## CaSc₂Ga₃ [P4/mmm]
ML-DFT (r2SCAN) results
C_abs/V of a small sphere in water (400–700 nm): 15 μm²/μm³

## Zr₄Ga₂Al₉Si [Pmmm]
ML-DFT (r2SCAN) results
C_abs/V of a small sphere in water (400–700 nm): 10 μm²/μm³

## La₂Cu₃Zn₄Ga [P-4m2]
ML-DFT (r2SCAN) results
C_abs/V of a small sphere in water (400–700 nm): 24 μm²/μm³

## RhSb₂ [I4/mcm]
ML-DFT (r2SCAN) results
C_abs/V of a small sphere in water (400–700 nm): 10 μm²/μm³

## CrCoCu₇Ru₂O₁₄ [Pmmm]
ML-r²SCAN+U results
C_abs/V of a small sphere in water (400–700 nm): 13 μm²/μm³

## La2PdZn3F4 [P-4m2]
ML-DFT (r2SCAN) results
C_abs/V of a small sphere in water (400–700 nm): 28 μm²/μm³

## Y₄Ag₃Pt₂ [P2/m]
ML-DFT (r2SCAN) results
C_abs/V of a small sphere in water (400–700 nm): 26 μm²/μm³

## Sr₂Cu₃AuGa₄ [P-4m2]
ML-DFT (r2SCAN) results
C_abs/V of a small sphere in water (400–700 nm): 28 μm²/μm³

## BaCu₂Ir₆S₅O₁₀ [P6₃/mmc]
ML-DFT (r2SCAN) results
C_abs/V of a small sphere in water (400–700 nm): 7.5 μm²/μm³

## Sc₃TiAl₈ [R3m]
ML-DFT (r2SCAN) results
C_abs/V of a small sphere in water (400–700 nm): 13 μm²/μm³

## MnRuAuGa [F-43m]
ML-DFT (r2SCAN) results
C_abs/V of a small sphere in water (400–700 nm): 14 μm²/μm³

## NdYCu₄As₄ [P3m1]
ML-DFT (r2SCAN) results
C_abs/V of a small sphere in water (400–700 nm): 13 μm²/μm³